| Crystal | Symmetry | Method | Result |
|---|---|---|---|
| monoclinic HfTa3Ti5As3O12 | C2/m | ML-r2SCAN+U | imaginary part of the dielectric function at 633 nm 7 |
| tetragonal V4Au5Fe | P4/mmm | ML-DFT (r2SCAN) | light transmittance τ_v of a 10 nm layer 20 % |
| orthorhombic Sr(YF4)2 | Cmc21 | ML-DFT (r2SCAN) | ∂E_g/∂p 43 meV/GPa |
| monoclinic InSbO4 | P2/m | ML-r2SCAN+rVV10 | estimated change in band gap per unit volumetric strain -8.8 eV |